Estimated by a model fitted to DFT

With estimated HSE06, we obtain for interstitial H paired with Sr replacing Ga (H_i–Sr_Ga) in gallium phosphide a pairing energy for Fermi energy at the valence band edge (energy cost of separating the pair) of 0.85 eV.

Calculations on Sc replacing W paired with Be replacing W (ScW–BeW) in 2H-tungsten diselenide with ML-predicted HSE06 yield a pairing energy for Be_W′ + Sc_W′ -> (Be_W–Sc_W)′′ (energy cost of separating the pair) of 0.59 eV.

With ML-predicted r²SCAN, we obtain for migration of the C_Be–V_Be pair in beryllium oxide [P63mc, no. 186] (wurtzite, net charge 0) a migration barrier of 2.56 eV.

With ML-HSE06, we obtain for Ta replacing Mo paired with In replacing Mo (TaMo–InMo) in 2H-molybdenum disulfide [P63/mmc, no. 194] a pairing energy for In_Mo′′ + Ta_Mo′ -> (In_Mo–Ta_Mo)′′′ (energy cost of separating the pair) of -0.88 eV.

Calculations on the O self-interstitial paired with Li replacing La (O_i–Li_La) in A-lanthanum oxide with ML-HSE06 yield a pairing energy for Fermi energy at the conduction band edge (energy cost of separating the pair) of 0.01 eV.

With estimated HSE06, we obtain for P replacing C paired with Ga replacing C (PC–GaC) in 4H-silicon carbide a pairing energy for Ga_C^× + P_C^• -> (Ga_C–P_C)^• (energy cost of separating the pair) of 0.11 eV.

With ML-estimated HSE06, we obtain for Lu on Hf's site next to Se on O's site in monoclinic HfO2 [P21/c] (remark: shallow levels aren't counted) a (+7/+5) level's depth below the conduction band minimum of 5.2 eV.

With ML-estimated HSE06, we obtain for Sb replacing Al paired with Ca replacing Al (SbAl–CaAl) in alpha-alumina [R-3c, no. 167] (remark: shallow levels aren't counted) a (+3/+2) level relative to the valence band maximum of 0.04 eV.

With estimated HSE06, we obtain for Sr replacing Hf paired with Sb replacing Zr (SrHf–SbZr) in HZO [Pc, no. 7] (ordered alloy phase) a pairing energy for Fermi energy at the conduction band edge (energy cost of separating the pair) of -0.28 eV.

With ML-estimated HSE06, we obtain for Mg on Si's site next to N on O's site in ZrSiO4 [I41/amd] a pairing energy for Mg_Si^× + N_O^•• -> (Mg_Si–N_O)^•• (energy cost of separating the pair) of 3.99 eV.

With ML-estimated HSE06, we obtain for C on Zr's site next to Cl on O's site in monoclinic ZrO2 [P21/c] a pairing energy for C_Zr′′ + Cl_O^• -> (C_Zr–Cl_O)′ (energy cost of separating the pair) of 2.13 eV.

Calculations on P replacing Cu paired with Mn replacing Cu (PCu–MnCu) in cuprite cuprous oxide with ML-HSE06 (remark: shallow levels aren't counted) yield a (+2/+1) level's depth below the conduction band minimum of 1.38 eV.

Calculations on Se replacing O paired with B replacing Ga (SeO–BGa) in β-gallium oxide [C2/m, no. 12] with ML-estimated HSE06 (remark: shallow levels aren't counted) yield a (+2/0) level's depth below the conduction band minimum of 2.58 eV.

Calculations on Ru interstitial migration in gallium antimonide (singly positive) with ML-predicted HSE06 yield a migration barrier of 0.81 eV.

With estimated HSE06, we obtain for Ti replacing Hf paired with Ge replacing Si (TiHf–GeSi) in hafnon (hafnium silicate) a pairing energy for Fermi energy at mid-gap (energy cost of separating the pair) of 0.12 eV.

Calculations on migration of the Ag_Ga–V_Ga pair in gallium arsenide (net charge -5) with ML-predicted HSE06 yield a migration barrier of 1.89 eV.

With ML-estimated HSE06, we obtain for Ti replacing Mg paired with Ag replacing Mg (TiMg–AgMg) in magnesium oxide a pairing energy for Ag_Mg′ + Ti_Mg^• -> (Ag_Mg–Ti_Mg)^× (energy cost of separating the pair) of 0.58 eV.

With ML-HSE06, we obtain for Y replacing Ga paired with O replacing N (YGa–ON) in gallium nitride a pairing energy for O_N^• + Y_Ga^× -> (O_N–Y_Ga)^• (energy cost of separating the pair) of 0.45 eV.

Calculations on Cr migration by the interstitial mechanism in BN [P63/mmc] (hexagonal, charge +1) with ML-r²SCAN yield a migration barrier of 0.3 eV.

With surrogate HSE06, we obtain for Te on Si's site next to interstitial Cr in diamond cubic Si [Fd-3m] (remark: shallow levels aren't counted) a (+1/0) level relative to the valence band maximum of 1.1 eV.

Calculations on a vacancy on the Si sublattice paired with B replacing Si (VSi–BSi) in β-silicon nitride with ML-predicted HSE06 (remark: shallow levels aren't counted) yield a (-1/-2) level's depth below the conduction band minimum of 4 eV.

With surrogate r²SCAN, we obtain for In interstitial migration in zinc oxide (triply positive) a migration barrier of 1.09 eV.

Calculations on Pd on a lattice site paired with Ge on a lattice site (PdC–GeC) in carbon [Fd-3m, no. 227] with estimated HSE06 (remark: shallow levels aren't counted) yield a (+2/+1) level relative to the valence band maximum of 0.45 eV.

Calculations on Ta replacing Zn paired with Sr replacing Ga (TaZn–SrGa) in IGZO [P2/m, no. 10] (ordered alloy phase) with ML-estimated HSE06 (remark: shallow levels aren't counted) yield a (+2/+1) level's depth below the conduction band minimum of 0.25 eV.

With estimated HSE06, we obtain for Sr replacing Ca paired with In replacing Ca (SrCa–InCa) in fluorite calcium fluoride a pairing energy for neutral defects (energy cost of separating the pair) of 0.1 eV.

Calculations on the In self-interstitial paired with S replacing O (In_i–S_O) in bixbyite indium oxide [Ia-3, no. 206] with estimated HSE06 yield a pairing energy for S_O^× + In_i^• -> (S_O–In_i)^• (energy cost of separating the pair) of 0.37 eV.

With surrogate HSE06, we obtain for Pt interstitial migration in scandium oxide [Ia-3, no. 206] (bixbyite, doubly positive) a migration barrier of 1.9 eV.

Calculations on K replacing Sn paired with Cu replacing Sn (KSn–CuSn) in rutile tin dioxide [P42/mnm, no. 136] with ML-predicted HSE06 (remark: shallow levels aren't counted) yield a (0/-1) level relative to the valence band maximum of 1 eV.

Calculations on As on N's site next to Sr on Al's site in wurtzite AlN [P63mc] with estimated HSE06 yield a pairing energy for As_N^• + Sr_Al^• -> (As_N–Sr_Al)^•• (energy cost of separating the pair) of 2.03 eV.

Calculations on interstitial K paired with Ti replacing Ga (K_i–Ti_Ga) in CuAu-I ordered GaInAs2 (ordered alloy phase) with ML-HSE06 yield a pairing energy for Ti_Ga^• + K_i^• -> (Ti_Ga–K_i)^•• (energy cost of separating the pair) of -0.23 eV.

Calculations on Be interstitial migration in tin monoxide [P4/nmm, no. 129] (tetragonal, net charge 0) with ML-HSE06 yield a migration barrier of 0.84 eV.

With estimated r²SCAN, we obtain for Pd migration by the vacancy mechanism in ZrN [Fm-3m] (rock-salt, on Zr's site, paired with a vacancy of Zr) a migration barrier of 3.09 eV.